According to ML-r2SCAN, TaVPt6 (P4/mmm) has a plasma energy of 2.8 eV.
At the ML-r2SCAN level, Sc5Ni2Sn (I4/mcm) shows a plasma energy of 2.0 eV.
According to ML-r2SCAN, Nb2PdSn (P21/m, no. 11) has a plasma energy of 4.1 eV.
According to ML-r2SCAN, La2Nb4Ga3Ni4Sb4 (P4/nmm, no. 129) has a plasma energy of 2.3 eV.
At the ML-r2SCAN level, YHfRh2 (P4/mmm, no. 123) shows a plasma energy of 5.2 eV.
At the ML-r2SCAN+rVV10 level, NbTe3 (Cmcm, no. 63) shows a plasma energy of 3.2 eV.
According to ML-r2SCAN, TiFeCuGa (R3, no. 146) has a plasma energy of 2.4 eV.
According to ML-r2SCAN, Sr2Pt6SiSb (R-3m) has a plasma energy of 3.5 eV.
According to ML-r2SCAN, LiNi2P2 (I4/mmm) has a plasma energy of 4.7 eV.
According to ML-r2SCAN, YIrSn2 (Cmcm, no. 63) has a plasma energy of 3.8 eV.
According to ML-r2SCAN, SrBaY2Ru (P4/mmm, no. 123) has a plasma energy of 2.6 eV.
At the ML-r2SCAN level, MgZnBi (P4/nmm, no. 129) shows a plasma energy of 5.3 eV.
According to ML-r2SCAN, ThCu4Ag (F-43m, no. 216) has a plasma energy of 2.8 eV.
At the ML-r2SCAN level, SrZn5 (Immm, no. 71) shows a plasma energy of 5.6 eV.
At the ML-r2SCAN level, CsLaCo2Cu2 (Imm2, no. 44) shows a plasma energy of 2.1 eV.
At the ML-r2SCAN+rVV10 level, Th3P4-type U3Sb4 shows a plasma energy of 1.3 eV.
According to ML-r2SCAN, NiPdTe (P21/m) has a plasma energy of 4.0 eV.
At the ML-r2SCAN level, Y3MgScV3Au (I-4m2, no. 119) shows a plasma energy of 1.7 eV.
At the ML-r2SCAN level, Sc2Rh3Al (P63/mmc) shows a plasma energy of 3.4 eV.
According to ML-r2SCAN, Sc4Co6Te2Pt (Immm, no. 71) has a plasma energy of 2.2 eV.
According to ML-r2SCAN, SrMgGaCo2 (Cmcm) has a plasma energy of 2.4 eV.
At the ML-r2SCAN level, Sc2AuGa2 (P4/mbm, no. 127) shows a plasma energy of 3.5 eV.
At the ML-r2SCAN level, LiNi7 (Fm-3m, no. 225) shows a plasma energy of 6.0 eV.
According to ML-r2SCAN, Ti2V4C5 (P2/m, no. 10) has a plasma energy of 3.3 eV.